# Learned estimates of DFT results (not simulated directly)

| Compound | Symmetry | Theory | Highest infrared-active longitudinal optical mode frequency [cm^-1] |
|---|---|---|---|
| scheelite-type RbIO4 | - | ML-r²SCAN | 855 |
| Hf7SiO16 | P-4m2 | ML-r²SCAN | 891 |
| Fr1 K2 O6 Rh2 Ru1 | P-1, triclinic | ML-r²SCAN | 665 |
| As2 Ca8 Cd1 N1 Sb3 | Cmc2_1, orthorhombic | ML-r2SCAN and r2SCAN+rVV10 | 429 |
| S4 Ta1 | C2/c, monoclinic | ML-r2SCAN and r2SCAN+rVV10 | 509 |
| Cr1 Mn2 O24 P6 V3 | P1, triclinic | ML-r2SCAN+U and HSE06 | 1262 |
| Ba1 Mg3 O4 | P2_1/m, monoclinic | ML-r²SCAN | 682 |
| SrMg10Al2Si2P12 | C2/m | ML-r²SCAN | 524 |